Estimates, from a fitted model

Columns: ML-estimated high-frequency dielectric constant; ML-estimated bulk modulus [gigapascals]
Al0.28Tl0.04Ga0.544Mn0.136N is 5.0 177
Pb1.83Co0.41Nb1.59O6.39 is 5.7 95
Cd0.98Zn0.02As2 is 11.3 44.5
CuI2 is 6.9 17.6
cobalt(III) oxide is 8.2 236
H11Rb7Zn2 is 2.92 12.6
S2TbTl is 6.9 48.2
MnPb2S4 is 9.8 35.6
LiNbO5Sn is 4.23 116
PRb3S3 is 3.44 16.5
Cu3K4O6 is 3.76 42.9
SnN1.6W0.4 is 8.5 56
palladium tetrachloride is 5.2 15.7
KMgF3N2 (Pnma) is 1.95 34.4
Al0.12Ga0.342Ce0.038In0.5P (F-43m, #216) is 9.1 77
Al0.72In0.28As is 8.9 71
As6In4Pt3Se18 is 11.7 34.2
ZnIn2S3.6Ni0.4 is 6.8 63
Ta3Tl4Te9 (P21/c) is 15.5 28.2
V2WO4(MnO3)2 is 4.73 103
GePdTe3 (R-3, #148) is 16.0 35.7
Cl6H8N2Re is 3.19 15.0
Cl2Lu4Mo2O17Sb4 is 4.19 70
BaFe0.89F3.6Br0.4 (Cmc21, #36) is 2.37 53
K2Ni3Se4 is 6.9 25.5
SnP2O6 is 3.05 36.3
Eu2O12Te3 (C2/c, #15) is 4.11 104
B4Hg3Li3O18P3 is 3.00 90
Cs2Se2Zn is 3.90 18.6
Hf0.87Y0.13O1.9 is 4.35 187
FeO7SbSm2 (Imma, #74) is 4.50 183
La4O12Si3 is 3.55 119